Values estimated by a neural network:

Calculations on the Ti impurity in Mo at T = 650 K with ML-r2SCAN yield a ΔG_seg at grain boundaries of -0.10 eV.

With ML-r2SCAN, we obtain for Y4AsP2 (Cmcm) an estimated bandgap of 0.00 eV.

Calculations on the c-BN(001)/ErAu interface with ML-r2SCAN with HSE06 band edges (remark: this method failed a lab check; 4f levels left out) yield an n-type SBH of 3.26 eV.

Calculations on Sc(NH3)2F3 (P-1) with ML-r2SCAN+rVV10 yield an electron band mass of 6.0 m₀.

Calculations on a (101) slab of RbPbBr3 (rubidium lead bromide) (Pnma) (from the bulk band edges) with ML-HSE06 yield an ionization energy of 6.62 eV.

Calculations on Cs3CdICl4(100) surface (C2/m) with ML-r2SCAN+rVV10 yield a γ_surf of 0.20 J/m².

Calculations on Pd3Bi2Sb(100) surface (Cmc2_1) with ML-r2SCAN+rVV10 yield a work function φ of 4.39 eV.

Calculations on Zr2Cu2CrO9 (P1) with ML-r2SCAN+U yield an electron band mass of 7.7 m₀.

Calculations on Ba3BP3O12 (P1) with ML-r2SCAN0 yield a low-frequency dielectric constant of 8.4.

With ML-r2SCAN, we obtain for Sr2Pr2O5 (R-3m) an ion-clamped dielectric constant (r²SCAN) of 3.95.

With ML-r2SCAN, we obtain for amorphous Sc54Au26Si14Ti6 oxide (remark: a learned potential made the glass) an estimated band gap (tail states included) of 3.01 eV.

Calculations on the β-AlGaO3/β-Al1.5In0.25Ga0.25O3 interface, coherently strained to (010)-oriented β-Al0.25In0.25Ga1.5O3 with an ML model of a dielectric-dependent hybrid+SOC (remark: this method failed a lab check) yield a CBM of β-Al1.5In0.25Ga0.25O3 relative to β-AlGaO3 of -0.09 eV.

Calculations on Ni and Pt on each other's sites in Ni3Pt2 (I4/mmm) (charge: 0) with ML-r2SCAN yield a swap energy ΔE_swap for two nearby atoms of 0.20 eV.

Calculations on OSiS(100) surface (P2_1/c) with ML-r2SCAN yield a γ_surf of 0.09 J/m².

With ML-r2SCAN+rVV10 with HSE06 band edges, we obtain for CoSn(10-10) on top of InSe(0001) [P6_3/mmc] (remark: this method failed a lab check) an n-type SBH of 0.03 eV.

With ML-HSE06+SOC, we obtain for In0.6875Ga0.3125As0.6875P0.3125/GaAs0.5625Sb0.4375 on GaAs(001) (remark: this method failed a lab check) a CBM of GaAs0.5625Sb0.4375 relative to In0.6875Ga0.3125As0.6875P0.3125 of 0.51 eV.

Calculations on Ag4CdGe2S7 (Cc) with ML-r2SCAN yield a hole effective mass mh* of 1.57 m₀.

Calculations on LaTa3S6 (P6322) (temperature: 300) with ML-r2SCAN yield a κL (avg., isotopically pure, 300 K, r2SCAN-BTE) of 11.0 W/(m·K).

Calculations on a-Fe65Ta7P28 (at.%) with ML-r2SCAN (remark: a learned potential made the glass) yield a formation energy per atom (E_form) of -0.20 eV per atom.

With ML-r2SCAN+rVV10 with HSE06 band edges, we obtain for F-43m ScNiSb(100) on I-4 Cu2ZnGeTe4(001) a VBM of ScNiSb relative to Cu2ZnGeTe4 of 0.38 eV.

Calculations on dilute-limit Ge incorporation in Pt (platinum) with ML-r2SCAN yield a solution energy referenced to the solute's elemental chemical potential of -0.72 eV.

With ML-r2SCAN+rVV10, we obtain for KBr(110) (rock salt structure) with a K(110) overlayer (remark: this method failed a lab check) a separation work of 0.19 J/m².

With ML-r2SCAN+rVV10, we obtain for MnS4 (C2/c) (temperature: 300 K) an isotopically pure lattice thermal conductivity of 9.0 W/(m·K).

With ML-r2SCAN, we obtain for melt-quenched amorphous Sn46Si4Sb37Te13 (at.%) (remark: a learned potential made the glass) a static relative permittivity of 35.5.